Calculated results with some random noise added

approximate HSE06 gives N replacing an O atom beside Mg in place of one Hf atom in monoclinic HfO2 (P21/c) a binding energy in the neutral charge state of 2.54 eV.